Estimates, from a fitted model

Table. ML-estimated characteristic Debye temperature [K].
Nb5Te2 = 334
Na2PdGa = 229
NbCoP = 496
Eu2SnO = 218
Zr0.8Sr0.2O2 = 541
Y0.95Ho0.05Zn3 = 329
Co2BiCO2 = 282
RbOs2Cl6 = 152
YFe4Ni2B6 (Cmcm) = 627
Yb2CoH6 = 359
KSbBe = 281
LaRe4P12 = 500
As12Fe4Gd = 409
Sr0.97Ba0.03Ni2As2 = 239
Nb7Fe3Cu8 = 386
EuHCl4 = 193
Ba0.34Sr0.66Pb3 = 131
BiPdS = 195
LuFeSn = 259
ZrNb2Mo = 280
MnGe4 = 381
LuFe2B2 = 457
Er3AlC = 333
Lu3GeMo (P2_13) = 241
TaGaRe = 338
CeIrN = 269
P3Ir7 = 314
Ba2Y(AlO3)2F = 427
Al0.05In0.95As (F-43m) = 246
HfGaTiVZr = 287
Mo4Ho2Al3C3 (C2/c) = 412
Ag2PdS2 = 172